Note: every value here is a machine-learned estimate of the named method's result; none was calculated or measured. Some random noise has been added.

The estimated r2SCAN data give the interfacial work of separation (both surfaces relaxed, impurity retained by the one that binds it more strongly) for a film of Nb(110) on Ti-ended Ti2AlN(0001) (211 MAX structure) with S at an areal density of 5.2 nm^-2 at the interface (remark: not checked against measurements) as 2.4 J/m².
The estimated r2SCAN data give the interfacial segregation energy (energy at the preferred interface site, taking the semiconductor interior as zero) for substitutional N at the interface between ScIr (relaxed from COD 1537629) and Si(111) (remark: an idealized interface) as -3.0 eV.
The short answer is that the estimated HSE06 pair dissociation energy (energy needed to split the neutral pair into isolated neutral defects) for ZrSiO4 with the Fe interstitial sitting right next to Ga occupying one Si site is 5.2 eV.
For the Pd_i defect in the first coordination shell of the V_S defect in bulk 2H-WS2, the neutral-state binding energy at the estimated HSE06 level of theory is 2.3 eV.
Result for a substitutional Be atom at the junction of ZrGe and Si(001) (remark: an idealized interface), estimated r2SCAN level, solute segregation energy (energy with the dopant at its preferred interface site less that with it in the semiconductor): about -2.3 eV.
We report the estimated HSE06 neutral complex binding energy for the 1NN complex of the Bi_Hf substitutional defect with a vacancy left by a missing Hf atom in HfZrO4 (Pc) as about 3.34 eV.
At the estimated r2SCAN level, the best-site segregation energy (interface minus semiconductor interior) for Mg at a site normally held by Si at the plane of contact between Hf3Si2 and Si(111) (remark: an idealized interface) is -2.5 eV.
Within estimated HSE06, the defect binding energy (pair and separate parts all uncharged, positive means bound) for the first-neighbour pair formed by the Sr-on-Si substitution and one F atom in place of a host Si atom in SiGe (F-43m) comes to about 2.18 eV.
Property: relaxed work of adhesion; system: Ru(0001) on MnP-type IrSi(011) with Cl at a dose of 2.6e14 cm^-2 where the two meet (remark: this method has passed no lab check, and failed one on pairs that react); estimated r2SCAN+rVV10 value: 1.8 J/m².
Estimated r2SCAN predicts the segregation energy (final minus initial energy as the dopant leaves the semiconductor interior for the best interface site) for the NiGe/Si(001) interface with the Bi_Si substitutional defect (remark: an idealized interface) to be -0.78 eV.
Property: neutral binding energy (referenced to the two isolated neutral defects, positive if pairing is favoured); system: the V_O defect and substitutional Ge on the Mg site side by side in MgO (Fm-3m); estimated HSE06 value: 1.3 eV.
The estimated r2SCAN value of the interfacial segregation energy for a single H interstitial at the interface that Si(001) forms with BaGe6 (remark: an idealized interface) is -1.5 eV.
Entry for a vacant site bordered by one Ge and two Sn in substitutional positions in Si: estimated HSE06 total association energy (energy released when the vacancy and all dopants come together, all species neutral) = 2.2 eV.
The estimated r2SCAN result for the segregation energy (minimum dopant energy over interface sites minus its energy within the semiconductor) of As substituting for Si where PdGe (MnP type) meets Si(001) (remark: an idealized interface) is -0.9 eV.
In this work, the binding energy (separated minus paired, all defects neutral) for the Ag_Ge substitutional defect in the first coordination shell of an interstitial Co atom in SiGe (F-43m) at the estimated HSE06 level is 1.3 eV.
